Machine-learning estimates for materials that may not exist (not simulated directly).

crystal, space group, case, method, result
Tb₂MgGe₄O₁₂, P-1, absolute temperature 300 K, ML-r2SCAN meta-GGA, frequency below which heat is carried (90%) 164 cm-1
BaBiMn₂O₆, Cm, -, ML-r2SCAN+U, predicted band gap with spin-orbit coupling 0.06 eV
BaAuPuTe₃, Cmcm, -, ML-r2SCAN meta-GGA, r2SCAN gap without the coupling 0.40 eV
CuIr₅S₈, F-43m, -, ML-r2SCAN meta-GGA, interband ε2 (1.25 eV) 9.3
Mg6Tl2Ni6HRh15, P4/mbm, -, ML-r2SCAN meta-GGA, universal anisotropy index 0.39
La₆Ti₂Al₁₂Cr₂Cd₉, R-3, -, ML-r2SCAN meta-GGA, rms Fermi velocity 2.72 ×10⁵ m/s
Fe₃CoSb₂O₁₁, P2₁, -, ML-r2SCAN+U, lead of parallel spins over the best other order -138 meV per magnetic atom
MoRuIrB₆, Ama2, -, ML-r2SCAN meta-GGA, unscreened plasma energy of free electrons 4.11 eV